Formula; Space group; Case; Theory; Remark; Ionization energy [eV]
niobium oxide (Nb2O5); C2/c; (001) slab, from the bulk band edges; ML-HSE06 hybrid DFT; -; 8.97
MgW3N6; R3m; (11-23) surface, from the bulk band edges; ML-HSE06 hybrid DFT; -; 5.24
AlSb3O9; Cmcm; (001) slab, from the bulk band edges; ML-HSE06 hybrid DFT; -; 7.93
SbPSe4; C2/m; (001) surface, from the bulk band edges; ML-r²SCAN+rVV10; -; 5.42
Fr2BaCdSiPbS6; P-1; (101) slab, from the bulk band edges; ML-HSE06 hybrid DFT; -; 4.86
Mg6SiS8; F-43m; (110) surface, from the bulk band edges; ML-r2SCAN meta-GGA; -; 6.20
lanthanum erbium oxide (LaErO3); Ibca; (111) slab, from the bulk band edges; ML-HSE06 hybrid DFT; 4f levels left out; 6.19
As2Ba2Te; R-3m; (10-17) slab, from the bulk band edges; ML-HSE06 hybrid DFT; -; 3.71
hafnium molybdenum oxide (HfMoO5); P4/n; (001) slab, from the bulk band edges; ML-HSE06 hybrid DFT; -; 9.47
cesium potassium molybdenum chloride (Cs2KMoCl6); P312; (0001) slab, from the bulk band edges; ML-r²SCAN+U; -; 5.04
Y9TaTi7Ge2O34; P-1; (001) slab, from the bulk band edges; ML-r2SCAN meta-GGA; -; 6.54
FrFeP2O7; P2_1/c; (001) slab, from the bulk band edges; ML-HSE06 hybrid DFT; -; 8.26
Cu2BiAlO4; P-3m1; (10-10) surface, from the bulk band edges; ML-HSE06 hybrid DFT; -; 5.05
zinc tantalum oxide (Zn2Ta2O7); Cmc2_1; (010) slab, from the bulk band edges; ML-HSE06 hybrid DFT; -; 8.03
V2SiS4; Fd-3m; (331) surface, from the bulk band edges; ML-r²SCAN+rVV10; -; 5.07
Cs-Na-Ag-Bi compound Cs4NaAgBi2; C2/m; (40-1) slab, from the bulk band edges; ML-r²SCAN+rVV10; -; 2.14
BaSr3OTe3; P4/nmm; (110) slab, from the bulk band edges; ML-r2SCAN meta-GGA; -; 4.24
Au2(SeO3)2(SeO4); Cmc2_1; (010) slab, from the bulk band edges; ML-r²SCAN+rVV10; -; 7.88
silver lanthanum titanium oxide (AgLaTiO4); P4/nmm; (001) slab, from the bulk band edges; ML-r2SCAN meta-GGA; -; 5.63
Na2MgSiO4; Pna21; (310) surface, from the bulk band edges; ML-HSE06 hybrid DFT; -; 6.58
C2H10In2Ge4N2O12; P-1; (-111) slab, from the bulk band edges; ML-HSE06 hybrid DFT; -; 8.36
GeMo2O6; Pbcn; (100) slab, from the bulk band edges; ML-r2SCAN meta-GGA; -; 6.00
chromium niobium oxide (CrNbO4); C2/m; (101) slab, from the bulk band edges; ML-r²SCAN+U; -; 6.48
bismuth gallium oxide (BiGaO3); Pnma; (010) slab, from the bulk band edges; ML-HSE06 hybrid DFT; -; 5.55
copper cobalt calcium oxide (CuCoCaO4); Imma; (110) slab, from the bulk band edges; ML-r2SCAN meta-GGA; -; 4.77
NaBSe2; R-3c; (11-20) surface, from the bulk band edges; ML-r2SCAN meta-GGA; -; 4.76
magnesium aluminum phosphide (Mg3Al2P4); C2/c; (11-1) slab, from the bulk band edges; ML-r²SCAN+rVV10; -; 4.63
yttrium tantalum oxide (YTaO4); P2_1/c; (100) slab, from the bulk band edges; ML-HSE06 hybrid DFT; -; 7.17
strontium iridium oxide (Sr3IrO6); P2_1/c; (101) slab, from the bulk band edges; ML-r2SCAN meta-GGA; -; 3.59
KRbSbAsBr6; P2_1/m; (010) slab, from the bulk band edges; ML-r²SCAN+rVV10; -; 6.00
GeAl4S8; F-43m; (100) surface, from the bulk band edges; ML-HSE06 hybrid DFT; -; 6.55
tetragonal EuVO4; I4_1/amd; (103) slab, from the bulk band edges; ML-r2SCAN meta-GGA; -; 7.39